Q: What does ML-r2SCAN give for CaSc2Co in R-3m?
A: The elastic constant (C13) is 20 GPa.